Approximate values from a learned model:

When monoclinic NiPd$_{2}$O$_{2}$(CuO$_{4}$) (C2/c) is calculated with ML-DFT-HSE06, the estimated least direct gap is 1.71 eV. We ran ML-DFT-r2SCAN on monoclinic Ba$_{3}$Ca$_{4}$Ge$_{7}$O$_{21}$ (C2/m) (at T = 300 K) and found that its median lifetime (heat carriers) is 7.4 ps. We ran ML-r2SCAN+rVV10 on orthorhombic C$_{4}$H$_{11}$ClCu (Pna2$_{1}$) and found that its hole mass (along c) is 9.3 m_e. We ran ML-DFT-r2SCAN on Ta2RuRh (P4/mmm) and found that its absorption of a small sphere in water (700 to 1350 nm) is 6.03 μm²/μm³. We ran ML-r2SCAN+rVV10 on I4$_{1}$/amd Sn(110)/I4/m Nb$_{5}$Se$_{4}$(110) and found that its contact potential is 0.74 eV. When Ta2VCrP5 (P-3m1) is calculated with ML-DFT-r2SCAN, the reflectance (633 nm) is 49.9 %. When Na4ThMo4O16 (I41/a) is calculated with ML-DFT-r2SCAN, the transverse sound speed is 2.18 km/s. We ran ML-DFT-r2SCAN on tetragonal HfRhMn$_{2}$ (P4/mmm) and found that its elastic constant (C13) is 103 GPa. When tetragonal strontium hydride iodide (SrHI) (P4/nmm) is calculated with ML-r2SCAN+rVV10 and r2SCAN, the mean longitudinal polar phonon is 37.8 meV. We ran ML-r2SCAN+rVV10 shifted to the HSE06 gap on C7H8N2OS2 (P-1) and found that its birefringence at 589 nm is 0.75. We ran ML-DFT-r2SCAN on orthorhombic NaThVTe$_{5}$ (Pmma) and found that its size of the spin polarisation at Fermi level is 2.7 %. When NiMo2Pd2W4Se21 (P-4m2) is calculated with ML-r2SCAN+rVV10, the highest plasma frequency is 1.01 eV. We ran ML-DFT-r2SCAN on tetragonal AgRuTe$_{4}$ (P4/mmm) (remark: probably metallic, and in good metals electrons carry most of the heat) and found that its minimum lattice thermal conductivity is 0.483 W/(m K). We ran ML-r2SCAN+rVV10 on monoclinic VCu$_{3}$Te$_{8}$ (C2/m) and found that its states at the Fermi level is 0.453 per eV per atom. We ran ML-DFT-r2SCAN on tetragonal La$_{2}$Zn$_{3}$GaAl$_{4}$ (P$\bar{4}$m2) and found that its interband ε2 (1.5 eV) is 30.9. When monoclinic Pd$_{3}$PtGa$_{8}$ (C2/m) is calculated with ML-DFT-r2SCAN, the least unscreened plasma energy over polarisations is 5.74 eV. We ran ML-DFT-r2SCAN on CaF3 (P21/m) and found that its electron density of states mass is 13.9 m_e. We ran ML-DFT-r2SCAN on trigonal K$_{3}$Rb(TeO$_{4}$)$_{2}$ (P$\bar{3}$m1) and found that its cohesive energy is 3.72 eV/atom. When tetragonal DyTi$_{4}$Fe$_{5}$ (P4/mmm) is calculated with ML-DFT-r2SCAN, the interband ε2 (0.5 eV) is 46. We ran ML-r2SCAN with HSE06 band edges on a TaAl$_{3}$ contact on 3C-SiC(001) (remark: this method failed a lab check) and found that its hole barrier is 1.75 eV. When rhombohedral Ho$_{2}$Lu$_{2}$HfRe$_{2}$H$_{14}$ (R3m) is calculated with ML-DFT-r2SCAN (remark: 4f moments left out), the size of the spin polarisation at Fermi level is 6.5 %. When Cr(110) on top of La$_{2}$SiO$_{5}$($\bar{1}$01) (X1 oxyorthosilicate structure) is calculated with ML-r2SCAN+rVV10, the spacing is 1.47 Å. When tetragonal BaMgRh$_{2}$Si$_{2}$ (P4mm) is calculated with ML-r2SCAN+rVV10, the reflectance (450 nm) is 38.7 %. When orthorhombic La$_{2}$CaO$_{4}$ (Cmce) is calculated with ML-DFT-r2SCAN, the birefringence is 0.073.